Machine-learning estimates for real and hypothetical materials:

1. CaTiCrGe2 (I-4m2): ML-r2SCAN Drude plasma frequency 2.13 eV
2. Ni12Al11Si (Cm): ML-r2SCAN Drude plasma frequency 5.01 eV